Estimates, from a fitted model

# ML-estimated band gap [electron volts]; ML-estimated atomic volume [Å³]; ML-estimated fusion temperature [K]; ML-estimated polycrystalline Young's modulus [GPa]; ML-estimated Debye temperature [K]
In2Na2SiTe6, 1.8 34 814 22.2 140
Sr0.1Ba0.9H2, 3.5 18.1 1103 43.6 249
Mg2Se4Si, 3.0 23 1329 67 283
NaAsS3, 2.4 24 627 24.3 220
LaLiO2, 5.3 13.4 1942 132 406
In1.7Al0.3O3, 3.5 12.3 2020 190 454
Cu2NiO3, 1.4 9.8 1484 141 408
CuSrBr4, 2.1 30 799 24.8 159